# Neural-network predictions for real and hypothetical materials (not first-principles results)

According to ML-r²SCAN+rVV10 and r²SCAN, BaSb in P-62m, no. 189 has an electron Fröhlich coupling constant of 0.67.

According to ML-DFT-r2SCAN, Ca2La2ZnRu3O12 in P1 has an electron Fröhlich coupling constant of 2.22.